Surrogate-model predictions for possibly hypothetical materials (not simulated directly):

ML-r2SCAN predicts that Sr3P2S8 (space group P-3m1) has a predicted band gap of 2.11 eV.
ML-r2SCAN predicts that MgZrMoO6 (magnesium zirconium molybdenum oxide) (space group R3) has a static relative permittivity of 27.5.
ML-r2SCAN predicts that Ti2CSe (space group I23) has a bulk modulus K of 165 GPa.
ML-r2SCAN gives K2Li4SbAs (space group Pmm2) a static relative permittivity of 10.8.